Output of a DFT surrogate for real and hypothetical materials (not first-principles results)

Task: estimate the ML-r2SCAN+rVV10 result for Sc2Se5Sn [P1, triclinic] (at a temperature of 300 K).
Answer: isotopically pure lattice thermal conductivity 2.05 W m⁻¹ K⁻¹

Q: What does ML-DFT-r2SCAN give for BaCdF4 [Cmc21, orthorhombic]?
A: The electron effective mass m* is 0.56 m₀.